Predictions of a model fitted to DFT for materials that may not exist (not first-principles results).

Q: What does ML-r2SCAN meta-GGA give for BaCoBO4 [Cm]?
A: The distance to the next conduction band is 0.37 eV.

Q: What does ML-r²SCAN + SOC give for SnCuLaS3 [Cmcm]?
A: The conduction spin splitting coefficient α is 0.0000 eV Å.

Q: What does ML-r2SCAN meta-GGA give for ZnZr4C2Se [P-6m2]?
A: The cohesive energy is 6.23 eV/atom.

Q: What does ML-r²SCAN+rVV10 give for Sr-Si-Zr-O glass (cation ratio Sr:Si:Zr = 48:27:25) (remark: a learned potential made the glass)?
A: The mean bond length is 2.291 Å.